These calculated values have been blurred a little, so none is exact.

The approximate r²SCAN (VASP, relaxed, spin orbit: False) functional places the shift of the electron barrier for In in a void of the film (site 1, with 3 Ti and 6 Si as neighbours) at a contact of amorphous Ti0.50Si0.50 on Si, sample 11 at about -0.14 eV.
Evaluating the segregation energy at the deepest site for B in Ni at 500 K with approximate DFT (r2SCAN) gives about -1.76 eV.
Approximate DFT (r2SCAN) predicts the activation energy of diffusion for Ag migration by the vacancy mechanism in Mo (Im-3m, bcc, on Mo's site, paired with a vacancy of Mo) to be about 3.7 eV.
For the junction between GaP0.5As0.5 and GaP0.75As0.25 on a (001) GaP substrate, the hole barrier from the first layer into the second at the approximate HSE06 + SOC level of theory is about 0.21 eV.
Entry for the P_{Si}-V_{C} associate in zinc blende SiC: approximate hybrid DFT (HSE06) transition level below conduction band (+2/+1) = about 1.4 eV.
This section concerns the Li_{Ga}-O_{N} associate in hexagonal GaN, whose transition level below conduction band (0/-1) in approximate hybrid DFT (HSE06) is about 2.09 eV.
Within the approximate PBE0 approximation, the transition level above valence band (-1/-3) for Ga on Al's site next to Mg on Al's site in alpha-Al2O3 (R-3c) (remark: some electrons of Ga_Al–Mg_Al(-3) may be the host's own) takes the value about 8.1 eV.
When Cl_{i} diffusion in zinc blende GaSb (F-43m, 1- charge state) is treated with approximate hybrid DFT (HSE06), the migration barrier (in all three dimensions) is about 0.6 eV.
With exchange and correlation described by approximate DFT (r2SCAN), the upper bound on the migration barrier (in all three dimensions) for O migration by the vacancy mechanism in TaN (P-6m2, WC-type, on N's site, paired with a vacancy of N) is 6.41 eV.
If approximate hybrid DFT (HSE06) is used for zinc sitting on gallium or indium sites where the In0.25Ga0.75N layer meets the underlying GaN(0001) (at a coverage of 2.85 × 10¹⁴ atoms cm⁻²), the resulting segregation energy (from the interior of GaN) is about -0.10 eV.
The approximate hybrid DFT (HSE06) functional places the migration barrier (in all three dimensions) for interstitial vanadium diffusion in garnet Al5Y3O12 (Ia-3d, 2+ charge state, unpaired electrons: 3) at about 0.68 eV.
If you need the lowest energy found relative to the nearest pair (charge +2, 3.08 Å apart) for the S_{N}-Zr_{Al} associate in wurtzite AlN, approximate DFT (r2SCAN) gives -0.7 eV.
In the case of the Al5C3N(0001)/Ba2NF(10-14) heterojunction, the conduction offset (film less substrate) from approximate r²SCAN+rVV10 with HSE06 band edges is about -0.2 eV.
The approximate hybrid DFT (HSE06) data give the binding energy (positive if they attract) (Fermi level at the conduction band's bottom) for the Al_{Si}-F_{i} associate in diamond cubic Si (Fd-3m) as about 0.43 eV.
For a system consisting of O on P's site next to O on P's site in zinc-blende GaP (F-43m), the approximate DFT (r2SCAN) lowest energy found relative to the nearest pair (charge +2, 5.45 Å apart) is about 0.51 eV.
The approximate DFT (r2SCAN) unrelaxed work of separation for the interface between W3Mo and a-SiO2 (remark: a learned potential made the glass) is about 2.49 J/m².
In this work, the binding energy (positive if they attract) (Ti_Hf(0) + N_i(+1) → Ti_Hf–N_i(+1)) for the Ti_{Hf}-N_{i} associate in baddeleyite-type HfO2 (remark: Ti_Hf–N_i can rearrange into a lower defect; N_i can rearrange into a lower defect) at the approximate PBE0 level is about 0.37 eV.
Note that the approximate hybrid DFT (HSE06) binding energy (positive if they attract) (Sr_Hf(-2) + Sr_Hf(-2) → Sr_Hf–Sr_Hf(-4)) for the Sr_{Hf}-Sr_{Hf} associate in ferroelectric orthorhombic HfO2 is -0.7 eV.
